Machine-learning estimates, not calculations

osmium(0001) on top of Hf-terminated orthorhombic perovskite-type strontium hafnate (010); ML-estimated r2SCAN+rVV10 (remark: this method failed a lab check: a work of adhesion's change between two substrates); ideal work of separation (W_sep) 1.65 J m⁻²
cobalt aluminide (110) on top of zircon-type yttrium orthovanadate (100); ML-estimated r2SCAN+rVV10 (remark: this method failed a lab check: a work of adhesion's change between two substrates); ideal work of separation (W_sep) 1 J m⁻²
Bi4Se3(0001) [R-3m] with a gold(100) [Fm-3m] overlayer; ML-estimated r2SCAN+rVV10; separation work 1.12 J m⁻²
Pmmn Ag3Sn(100) on Fm-3m K2O(111); ML-estimated r2SCAN+rVV10 (remark: this method failed a lab check: work of separation); separation work 0.46 J m⁻²
tungsten diboride (0001) [P63/mmc] with a Ta5N6(0001) [P63/mcm] overlayer; ML-estimated r2SCAN+rVV10; separation work 3.51 J m⁻²
barium hexafluorogermanate (01-12) [R-3m] with an alumina(100) [C2/m] overlayer; ML-estimated r2SCAN+rVV10; separation work 0.58 J m⁻²